Values estimated by a neural network for real and hypothetical materials.

At the ML-HSE06+SOC level, the junction between AlGaN (Al fraction 0.75) and In0.1875Al0.0625Ga0.75N (substrate: ZnO(0001)) (remark: this method failed a lab check) shows a ΔE_v (Al0.75Ga0.25N relative to In0.1875Al0.0625Ga0.75N) of -0.4 eV.
According to ML-HSE06+SOC, the junction between In0.125Ga0.875As0.125Sb0.875 and In0.1875Al0.8125P0.25Sb0.75 (substrate: In0.75Al0.25As(001)) (remark: this method failed a lab check) has a ΔE_v (In0.125Ga0.875As0.125Sb0.875 relative to In0.1875Al0.8125P0.25Sb0.75) of 0.5 eV.
At the ML-HSE06+SOC level, In0.5Al0.25Ga0.25As/Cd0.375Mg0.625S0.4375Se0.5625 on Zn0.25Cd0.75Se(001) (remark: this method failed a lab check) shows a ΔE_v (In0.5Al0.25Ga0.25As relative to Cd0.375Mg0.625S0.4375Se0.5625) of 1.4 eV.
At the ML-HSE06+SOC level, the junction between InP and HgMgS (Hg fraction 0.5) (substrate: InP(110)) (remark: this method failed a lab check) shows a ΔE_v (InP relative to Hg0.5Mg0.5S) of 0.8 eV.
At the ML-HSE06+SOC level, the junction between InAlAs (In fraction 0.625) and AlGaSb (Al fraction 0.3125) (substrate: GaSb(110)) (remark: this method failed a lab check) shows a ΔE_v (In0.625Al0.375As relative to Al0.3125Ga0.6875Sb) of -0.6 eV.
According to ML-HSE06+SOC, Si0.375Ge0.625/Si0.0625Ge0.84375Sn0.09375 on Si0.8125Ge0.1875(001) (remark: this method failed a lab check) has a ΔE_v (Si0.375Ge0.625 relative to Si0.0625Ge0.84375Sn0.09375) of -0.5 eV.
At the ML-HSE06+SOC level, In0.75Al0.1875Ga0.0625As0.75Sb0.25/In0.9375Al0.0625P on In0.25Al0.75As(001) (remark: this method failed a lab check) shows a ΔE_v (In0.75Al0.1875Ga0.0625As0.75Sb0.25 relative to In0.9375Al0.0625P) of 0.9 eV.
At the ML-HSE06+SOC level, the junction between In0.25Al0.75As0.875Sb0.125 and InGaAs (In fraction 0.1875) (substrate: Al0.625Ga0.375Sb(001)) (remark: this method failed a lab check) shows a ΔE_v (In0.25Al0.75As0.875Sb0.125 relative to In0.1875Ga0.8125As) of -0.3 eV.
At the ML-HSE06+SOC level, the junction between Ge and Si0.4375Ge0.5Sn0.0625 (substrate: AlAs0.5625P0.4375(001)) (remark: this method failed a lab check) shows a ΔE_v (Ge relative to Si0.4375Ge0.5Sn0.0625) of 0.3 eV.
According to ML-HSE06+SOC, AlAs/Al0.8125Ga0.1875As0.125P0.875 on GaAs(110) (remark: this method failed a lab check) has a ΔE_v (AlAs relative to Al0.8125Ga0.1875As0.125P0.875) of 0.2 eV.
According to ML-HSE06+SOC, the junction between ZnCdSe (Zn fraction 0.6875) and ZnCdS (Zn fraction 0.3125) (substrate: Zn0.75Cd0.25Se(001)) (remark: this method failed a lab check) has a ΔE_v (Zn0.6875Cd0.3125Se relative to Zn0.3125Cd0.6875S) of 0.6 eV.
At the ML-HSE06+SOC level, Al0.3125Ga0.6875As/Al0.5625Ga0.4375As0.75P0.25 on InP(110) (remark: this method failed a lab check) shows a ΔE_v (Al0.3125Ga0.6875As relative to Al0.5625Ga0.4375As0.75P0.25) of 0.2 eV.
At the ML-HSE06+SOC level, the junction between InAsP (P fraction 0.0625) and In0.5Al0.1875Ga0.3125As (substrate: AlAs0.9375P0.0625(001)) (remark: this method failed a lab check) shows a ΔE_v (InAs0.9375P0.0625 relative to In0.5Al0.1875Ga0.3125As) of 0.2 eV.
At the ML-HSE06+SOC level, the junction between InGaAs (In fraction 0.625) and Al0.1875Ga0.8125As0.75Sb0.25 (substrate: In0.5625Al0.4375As(001)) (remark: this method failed a lab check) shows a ΔE_v (In0.625Ga0.375As relative to Al0.1875Ga0.8125As0.75Sb0.25) of -0.2 eV.
At the ML-HSE06+SOC level, the junction between ZnCdSe (Zn fraction 0.1875) and InAlP (In fraction 0.875) (substrate: MgSe(110)) (remark: this method failed a lab check) shows a ΔE_v (Zn0.1875Cd0.8125Se relative to In0.875Al0.125P) of -0.3 eV.
At the ML-HSE06+SOC level, the junction between HgSe and AlSb (substrate: GaAs(110)) (remark: this method failed a lab check) shows a ΔE_v (HgSe relative to AlSb) of -0.6 eV.
At the ML-HSE06+SOC level, the junction between GaP and In0.125Al0.125Ga0.75P (substrate: GaAs(001)) (remark: this method failed a lab check) shows a ΔE_v (GaP relative to In0.125Al0.125Ga0.75P) of 0.1 eV.
According to ML-HSE06+SOC, the junction between Al0.4375Ga0.5625As0.6875P0.3125 and Al0.6875Ga0.3125P0.8125Sb0.1875 (substrate: Ge(001)) (remark: this method failed a lab check) has a ΔE_v (Al0.4375Ga0.5625As0.6875P0.3125 relative to Al0.6875Ga0.3125P0.8125Sb0.1875) of 0.0 eV.
At the ML-HSE06+SOC level, the junction between AlGaAs (Al fraction 0.1875) and MgSTe (Te fraction 0.25) (substrate: InP(110)) (remark: this method failed a lab check) shows a ΔE_v (Al0.1875Ga0.8125As relative to MgS0.75Te0.25) of 1.3 eV.
According to ML-HSE06+SOC, the junction between InAlAs (In fraction 0.5) and InAlAs (In fraction 0.1875) (substrate: GaSb(110)) (remark: this method failed a lab check) has a ΔE_v (In0.5Al0.5As relative to In0.1875Al0.8125As) of 0.0 eV.
According to ML-HSE06+SOC, the junction between In0.375Al0.375Ga0.25As and GaAs (substrate: GaAs(110)) (remark: this method failed a lab check) has a ΔE_v (In0.375Al0.375Ga0.25As relative to GaAs) of 0.0 eV.
At the ML-HSE06+SOC level, the junction between InGaAs (In fraction 0.25) and ZnMgSe (Zn fraction 0.0625) (substrate: AlSb(110)) (remark: this method failed a lab check) shows a ΔE_v (In0.25Ga0.75As relative to Zn0.0625Mg0.9375Se) of 1.8 eV.
According to ML-HSE06+SOC, the junction between AlAs and In0.875Al0.125As0.1875P0.8125 (substrate: GaP(110)) (remark: this method failed a lab check) has a ΔE_v (AlAs relative to In0.875Al0.125As0.1875P0.8125) of -0.3 eV.
At the ML-HSE06+SOC level, the junction between InGaAs (In fraction 0.875) and Al0.5Ga0.5As0.25Sb0.75 (substrate: GaSb(001)) (remark: this method failed a lab check) shows a ΔE_v (In0.875Ga0.125As relative to Al0.5Ga0.5As0.25Sb0.75) of -0.3 eV.
At the ML-HSE06+SOC level, the junction between ZnMgSe (Zn fraction 0.875) and SiGe (Ge fraction 0.03125) (substrate: Si0.5Ge0.5(110)) (remark: this method failed a lab check) shows a ΔE_v (Zn0.875Mg0.125Se relative to Si0.96875Ge0.03125) of -0.8 eV.
At the ML-HSE06+SOC level, the junction between In0.5Ga0.5As0.9375P0.0625 and In0.125Al0.125Ga0.75P (substrate: In0.875Al0.125P(001)) (remark: this method failed a lab check) shows a ΔE_v (In0.5Ga0.5As0.9375P0.0625 relative to In0.125Al0.125Ga0.75P) of 0.2 eV.
According to ML-HSE06+SOC, In0.625Al0.375As0.6875Sb0.3125/In0.875Ga0.125As0.8125Sb0.1875 on GaSb(001) (remark: this method failed a lab check) has a ΔE_v (In0.625Al0.375As0.6875Sb0.3125 relative to In0.875Ga0.125As0.8125Sb0.1875) of -0.1 eV.
According to ML-HSE06+SOC, In0.3125Al0.6875P/In0.25Ga0.75As on In0.5Ga0.5P(001) (remark: this method failed a lab check) has a ΔE_v (In0.3125Al0.6875P relative to In0.25Ga0.75As) of -0.9 eV.
At the ML-HSE06+SOC level, In0.625Al0.375As0.875Sb0.125/In0.3125Al0.6875As on GaAs(001) (remark: this method failed a lab check) shows a ΔE_v (In0.625Al0.375As0.875Sb0.125 relative to In0.3125Al0.6875As) of 0.5 eV.
At the ML-HSE06+SOC level, the junction between InGaAs (In fraction 0.125) and InGaAs (In fraction 0.5) (substrate: InP(110)) (remark: this method failed a lab check) shows a ΔE_v (In0.125Ga0.875As relative to In0.5Ga0.5As) of 0.1 eV.
At the ML-HSE06+SOC level, GaSb/In0.5Ga0.5As0.1875P0.8125 on In0.75Al0.25As(001) (remark: this method failed a lab check) shows a ΔE_v (GaSb relative to In0.5Ga0.5As0.1875P0.8125) of 0.8 eV.
At the ML-HSE06+SOC level, the junction between InAs and ZnSeTe (Te fraction 0.75) (substrate: GaSb(001)) (remark: this method failed a lab check) shows a ΔE_v (InAs relative to ZnSe0.25Te0.75) of 0.1 eV.